Estimates for ideal, clean interfaces

Task: estimate the ML-predicted r²SCAN+rVV10 result for Pnma ZrGe(010) on R-3m CaCN2(01-12) (remark: this method failed a lab check: work of separation).
Answer: work of separation 1.4 J m-2